Bi2 F5 Fe1 O3 Se1 (room temperature) — ML-estimated average atomic volume: 14.7 Å³
As a reference point, Ge23 Rb4 has an ML-estimated atomic volume of 24.8 Å³ per atom.
At room temperature the ML-estimated volume per atom of Cs1 O25 P6 Si2 V3 is approximately 12.6 Å³/atom.
For comparison, F9 O1 S1 Sb1 has an ML-estimated volume per atom of 15.5 Å³.
Note that the room-temperature ML-estimated volume per atom of Ag3 La1 S9 Si3 is 19.68 Å³ per atom.
Q: What is the ML-estimated volume per atom of Ga9 N1 Zn1?
A: 18.23 Å³/atom.
-- ML-estimated volume per atom of Zn0.9Mn0.1H8O4F2 is 8.13 Å³/atom
Properties of O4 Pr4 Se4 Zr1
ML-estimated volume per atom: 21 Å³ per atom
pretty sure the ML-estimated volume per atom of Cl2 K1 O4 Pr1 S1 is 22 Å^3
Worth remembering: Al1 Ce1 Mg1 has an ML-estimated atomic volume Ω of 26.4 Å³.
K2ZrSi3O10 shows an ML-estimated volume per atom of around 14.32 Å³.
yeah I-4 MnCd(SON)4 has an ML-estimated average atomic volume of 17.0 Å³